## IrCo2Fe2S3 (P6_3/mmc)
ML-r2SCAN results
spin polarisation of current: 17 %